Estimates from a network trained on simulations for known or invented materials (not calculations)

Task: estimate the ML-HSE06 with spin-orbit coupling where it matters, averaged at 300 K, over all directions result for La4MgTe7 [Cm, no. 8].
Answer: average hole effective mass (HSE06) 0.52 m0